Estimates, from a fitted model

For each compound: ML-estimated band-gap energy [electron-volts]; ML-estimated mean atomic volume [Å³]; ML-estimated formation enthalpy [eV atom⁻¹]; ML-estimated Debye temperature θ_D [kelvin]; ML-estimated thermal conductivity [W/(m K)]
Na$_{0.5}$CoCl$_{0.06}$O$_{1.94}$: 1.49 10.24 -1.4 437 6.1
Hf0.01Zr0.99S0.97Se1.03: 1.36 23.9 -1.6 240 6.0
Cu$_{2}$PbNdSe$_{4}$: 1.06 23.3 -0.9 204 0.71
Li$_{0.1}$Zn$_{0.87}$Si$_{1.13}$Ga$_{0.9}$N$_{3}$ [#186]: 4.26 10.80 -1.0 693 11.5
FeP$_{3}$: 0.37 13.95 -0.41 659 17.7
CuI$_{2}$ [#164]: 1.50 32.1 -0.22 132 1.55
Tm(KS)$_{3}$: 3.21 29.2 -1.8 236 1.60
CaCSCd$_{1.54}$Mg$_{0.46}$: 1.80 19.31 -0.62 315 2.17
AsCuZn: 0.88 15.87 -0.17 250 8.4
Dy$_{2}$MgZrO$_{6}$: 5.42 12.23 -3.7 487 2.96
RbYO2: 5.58 16.95 -3.0 400 4.14
K10Fe4Ge4O17: 2.62 16.51 -1.9 323 2.02
K4Zr2.6Ti0.4Se14 [C2/c]: 1.69 28.1 -1.1 185 0.91
HoV6Se8: 0.24 18.67 -1.1 300 2.44
InAs$_{0.31}$P$_{0.69}$: 1.08 26.1 -0.35 281 18.1
CsAg$_{2}$TaTe$_{4}$: 1.49 35.9 -0.49 105 0.58
CsDyTi$_{3}$ZnS$_{9}$: 0.88 23.1 -1.6 267 0.68
Cr0.9Ge2.1Te4 [C2/m]: 0.19 26.5 -0.22 190 1.12
Hg$_{1.2}$Zn$_{1.8}$BiAsS$_{3}$: 1.22 23.3 -0.41 198 0.83
Ca0.6Ba0.4AgP: 1.09 22.4 -0.8 279 1.85
Li$_{0.4}$Cr$_{4}$Ag$_{1.6}$O$_{13}$: 1.59 13.64 -1.5 289 1.59
AgCr5S8: 1.14 17.81 -0.8 316 2.44
Cs$_{3}$SbSe$_{1.8}$S$_{1.2}$: 2.45 39.8 -1.1 121 0.483
Al$_{0.55}$Ga$_{0.45}$P: 2.39 20.4 -0.67 474 30.7